Surrogate-model predictions

Cu<sub>3</sub>Au(111)/graphite-type C(0001) interface | estimated r2SCAN+rVV10 (remark: this method failed its lab check) | work of separation 0.41 J/m²
RbDyO<sub>2</sub>(0001) (R-3m)/TiO<sub>2</sub>(100) (P4<sub>2</sub>/mnm) stack | estimated r2SCAN+rVV10 | work of separation 0.45 J/m²
Mo<sub>2</sub>C(010) (Pbcn)/RuAl<sub>2</sub>(001) (Fddd) stack | estimated r2SCAN+rVV10 (remark: this method failed a lab check: work of separation) | work of separation 3.86 J/m²
Ti<sub>3</sub>B<sub>4</sub>(001) (Immm)/AlTi<sub>4</sub>N<sub>3</sub>(0001) (P6<sub>3</sub>/mmc) stack | estimated r2SCAN+rVV10 | work of separation 3.54 J/m²
Pm-3m CsAu(110) on F-43m SiC(110) | estimated r2SCAN+rVV10 | work of separation 1.16 J/m²
PrHg(111) (Pm-3m)/TiAl<sub>3</sub>(101) (I4/mmm) stack | estimated r2SCAN+rVV10 | work of separation 2.48 J/m²
Bi(0001)/rutile-type SiO<sub>2</sub>(100) interface | estimated r2SCAN+rVV10 (remark: this method failed a lab check: a work of adhesion's change between two substrates) | work of separation 0.28 J/m²
Ni<sub>3</sub>P(110) (I-4)/LaCuOSe(100) (P4/nmm) stack | estimated r2SCAN+rVV10 (remark: this method failed a lab check: work of separation) | work of separation 1.16 J/m²
W(110) (Im-3m)/GdAlO<sub>3</sub>(110) (Pnma) stack | estimated r2SCAN+rVV10 (remark: this method failed a lab check: work of separation) | work of separation 1.86 J/m²
WB(001) (I4<sub>1</sub>/amd)/Th(111) (Fm-3m) stack | estimated r2SCAN+rVV10 | work of separation 3.7 J/m²
Nb(110) (Im-3m)/Sr<sub>2</sub>Ta<sub>2</sub>O<sub>7</sub>(010) (Cmcm) stack | estimated r2SCAN+rVV10 (remark: this method failed a lab check: work of separation) | work of separation 1.49 J/m²
P6/mmm YbSi2(10-11) on P-6m2 TaN(11-20) | estimated r2SCAN+rVV10 | work of separation 2.6 J/m²
AcH<sub>2</sub>(111) (Fm-3m)/Sm(0001) (P6<sub>3</sub>/mmc) stack | estimated r2SCAN+rVV10 | work of separation 1.55 J/m²
R-3m Sr2NI(10-14) on Pnma SnSe(100) | estimated r2SCAN+rVV10 | work of separation 0.74 J/m²
NbRh<sub>3</sub>(100) (Pm-3m)/TiW(111) (Fd-3m) [bcc (111)] stack | estimated r2SCAN+rVV10 | work of separation 5.31 J/m²
Mg(10-10) (P6<sub>3</sub>/mmc)/Rb<sub>2</sub>S(111) (Fm-3m) stack | estimated r2SCAN+rVV10 (remark: this method failed a lab check: work of separation) | work of separation 0.34 J/m²
AgAlO<sub>2</sub>(10-10) (P6<sub>3</sub>/mmc)/BaSnO<sub>3</sub>(110) (Pm-3m) stack | estimated r2SCAN+rVV10 | work of separation 1.04 J/m²
MnIr(112) (P4/mmm)/TiRe(111) (Pm-3m) stack | estimated r2SCAN+rVV10 | work of separation 5.2 J/m²
TiN(100) (Fm-3m)/KBr(100) (Fm-3m) stack | estimated r2SCAN+rVV10 (remark: this method failed a lab check: work of separation) | work of separation 0.33 J/m²
P63/mmc Sr(0001) on P63/mcm Y5Ge3(0001) | estimated r2SCAN+rVV10 | work of separation 1.35 J/m²
Y<sub>4</sub>C<sub>5</sub>(010) (Pbam)/TaB<sub>2</sub>(10-12) (P6/mmm) stack | estimated r2SCAN+rVV10 | work of separation 4.12 J/m²
PtTe(0001) (R-3m)/AuSn(0001) (P6<sub>3</sub>/mmc) stack | estimated r2SCAN+rVV10 | work of separation 1.06 J/m²
Pt<sub>2</sub>Si(100) (I4/mmm)/NaLuS<sub>2</sub>(10-14) (R-3m) stack | estimated r2SCAN+rVV10 (remark: this method failed a lab check: work of separation) | work of separation 0.94 J/m²
ScF<sub>3</sub>(110) (Pm-3m)/Bi<sub>2</sub>In<sub>4</sub>S<sub>9</sub>(001) (P2<sub>1</sub>/m) stack | estimated r2SCAN+rVV10 | work of separation 0.9 J/m²